Estimated by a model fitted to DFT

[surrogate r2SCAN+rVV10] C2/m TiO(20-1) on Pnma IrSi(101): ideal work of separation (W_sep) = 2.7 J/m²
[surrogate r2SCAN+rVV10] NbAu2(10-11)/zirconium dodecaboride (100) stack: ideal work of separation (W_sep) = 3.1 J/m²
[surrogate r2SCAN+rVV10] AuSn(10-10)/Pt2Si3(0001) stack: ideal work of separation (W_sep) = 1.8 J/m²
[surrogate r2SCAN+rVV10] osmium(0001)/monoclinic molybdenum dioxide (10-1) stack: ideal work of separation (W_sep) = 2.7 J/m²
[surrogate r2SCAN+rVV10] scandium(III) sulfide (001)/copper aluminum disulfide (110) stack: ideal work of separation (W_sep) = 1.3 J/m²
[surrogate r2SCAN+rVV10] tantalum hemicarbide (01−12)/rhodium(111) interface (remark: this method has passed no lab check, and failed one on pairs that react): separation work = 4.8 J/m²
[surrogate r2SCAN+rVV10] CoPt(001)/nickel antimonide (0001) stack: ideal work of separation (W_sep) = 3.5 J/m²
[surrogate r2SCAN+rVV10] P-3m1 Zr5Te6(11-20) on F-43m ZnSe(110) (remark: this method failed a lab check: work of separation): ideal work of separation (W_sep) = 0.7 J/m²
[surrogate r2SCAN+rVV10] aluminum(100)/NbIr(101) stack: ideal work of separation (W_sep) = 3.8 J/m²
[surrogate r2SCAN+rVV10] yttrium tantalate (010)/silver(001) interface (remark: this method failed a lab check: a work of adhesion's change between two substrates): separation work = 0.6 J/m²
[surrogate r2SCAN+rVV10] platinum(111)/calcium hydride (011) stack (remark: this method failed a lab check: work of separation): ideal work of separation (W_sep) = 2.4 J/m²
[surrogate r2SCAN+rVV10] I4/mmm WSi2(110) on Pm-3n Nb3Sn(111): ideal work of separation (W_sep) = 4.3 J/m²
[surrogate r2SCAN+rVV10] platinum silicide (101)/rubidium auride (110) stack (remark: this method failed a lab check: work of separation): ideal work of separation (W_sep) = 1.3 J/m²
[surrogate r2SCAN+rVV10] magnesium(0001)/actinium(110) stack: ideal work of separation (W_sep) = 1.3 J/m²
[surrogate r2SCAN+rVV10] rubidium hexachloroplatinate (110)/thulium nitride (100) stack: ideal work of separation (W_sep) = 0.5 J/m²
[surrogate r2SCAN+rVV10] Fm-3m Cs2TeBr6(111) on Fm-3m BaF2(111): ideal work of separation (W_sep) = 0.3 J/m²
[surrogate r2SCAN+rVV10] cadmium cyanamide (01-12)/barium peroxide (110) stack: ideal work of separation (W_sep) = 0.6 J/m²
[surrogate r2SCAN+rVV10] Pm-3m MgAg(110) on Im-3m W(110): ideal work of separation (W_sep) = 3.1 J/m²
[surrogate r2SCAN+rVV10] chromium(100)/AuSn(10-11) stack: ideal work of separation (W_sep) = 2.7 J/m²
[surrogate r2SCAN+rVV10] TiRe(110)/silver(110) stack: ideal work of separation (W_sep) = 2.9 J/m²
[surrogate r2SCAN+rVV10] ceria(110)/titanium nitride (001) interface (remark: this method failed a lab check: a work of adhesion's change between two substrates): separation work = 2 J/m²
[surrogate r2SCAN+rVV10] Mo(110) on AlN(11−20) (wurtzite structure) (remark: this method failed its lab check): separation work = 2.5 J/m²
[surrogate r2SCAN+rVV10] platinum manganese (110)/YZn(100) stack: ideal work of separation (W_sep) = 3.4 J/m²
[surrogate r2SCAN+rVV10] lithium tantalate (11−20)/silver(001) interface (remark: this method failed a lab check: a work of adhesion's change between two substrates): separation work = 0.8 J/m²